ML estimates (not calculations).

Formula  Symmetry  Method  r2SCAN band gap with spin-orbit coupling [eV]
ordered AlAs0.5P0.5  R3m  ML-r2SCAN + spin-orbit coupling  1.69
Ag3(AsF6)Br2  C2/m  ML-r2SCAN + spin-orbit coupling  2.03
Na3ScSb2Se6  C2/m  ML-r2SCAN + spin-orbit coupling  1.39
InCl2  Pnna  ML-r2SCAN + spin-orbit coupling  2.87
K2Sr3Br4Cl4  P1  ML-r2SCAN + spin-orbit coupling  5.34
N6H6Se6  P2_1/c  ML-r2SCAN + spin-orbit coupling  1.55
KAsP2O8  P-3  ML-r2SCAN + spin-orbit coupling  4.20
Cd3GeSe2F6  C2/m  ML-r2SCAN + spin-orbit coupling  2.57
Rb4SnGe6P6  Pmmm  ML-r2SCAN + spin-orbit coupling  1.33
Cs5In2I9  R3m  ML-r2SCAN + spin-orbit coupling  2.27
Rb3In4Cu2Ag2Sb3Se17  P2_1  ML-r2SCAN + spin-orbit coupling  1.14
InLiF4  Cmcm  ML-r2SCAN + spin-orbit coupling  5.35
Na2Hg3Te4  Pbca  ML-r2SCAN + spin-orbit coupling  0.98
ordered CsI0.5Cl0.5  R-3m  ML-r2SCAN + spin-orbit coupling  4.33
Cs2Sr3F8  C2/m  ML-r2SCAN + spin-orbit coupling  6.43
Li2ZnF4  I4/mmm  ML-r2SCAN + spin-orbit coupling  5.46
C4H4N6Zn2  C2  ML-r2SCAN + spin-orbit coupling  4.18
Cs2SnU3O12  R-3m  ML-r2SCAN + spin-orbit coupling  1.76
LiSnF3  R3m  ML-r2SCAN + spin-orbit coupling  4.31
KTl2VIn3Se8  P-1  ML-r2SCAN + spin-orbit coupling  0.73
Na3LaSc2Te6  P-43m  ML-r2SCAN + spin-orbit coupling  1.10
NaCuIn2Se4  I-4  ML-r2SCAN + spin-orbit coupling  0.52
InAlCl4  C2/c  ML-r2SCAN + spin-orbit coupling  3.84
TlYGeCl6  P312  ML-r2SCAN + spin-orbit coupling  3.76
TeAl2Br8  C2/m  ML-r2SCAN + spin-orbit coupling  2.01
Zn2Ta2O7  Fd-3m  ML-r2SCAN + spin-orbit coupling  2.88
LaZr7As3P8N21  C2  ML-r2SCAN + spin-orbit coupling  0.42
Si6H18F4GeP2  P2_1/c  ML-r2SCAN + spin-orbit coupling  5.11
BaMgH2O3  P-3m1  ML-r2SCAN + spin-orbit coupling  4.35
Rb2LiI3O12  R-3m  ML-r2SCAN + spin-orbit coupling  2.30
B2Te3  R3  ML-r2SCAN + spin-orbit coupling  1.18
Sn2PIO7  Fd-3m  ML-r2SCAN + spin-orbit coupling  1.71